Machine-learning estimates, not calculations

Within ML-estimated DFT-HSE06, a pair made of a silicon substitutional on oxygen and a niobium substitutional on hafnium in m-HfO₂ is found to have an Eb (neutral defects, isolated defects minus complex) of 1.74 eV.